Predictions of a model fitted to DFT for known or invented materials (not first-principles results).

formula, symmetry, functional, R(650 nm) [%]
MgAu3Zr, P6/mmm, ML-r²SCAN, 55.6
Ni2Sn3BiPd6, P-4m2, ML-r²SCAN, 61.9
Y3Au2Ga7, Cmmm, ML-r²SCAN, 60.4
YIr6Sn4, P-6m2, ML-r²SCAN, 51.9
Al3Au4, R-3, ML-r²SCAN, 71.8
Ca2AuGa7, P4mm, ML-r²SCAN, 60.2
RhPd3Ge2, Ibam, ML-r²SCAN, 54.7
Y8C3NS4, R-3m, ML-r²SCAN, 29.0